Sn₉Ni₁₈Co₂₄Al₄Mn₁₇ [R3̄m]; ML-r²SCAN; Fermi-level spin polarization 18 %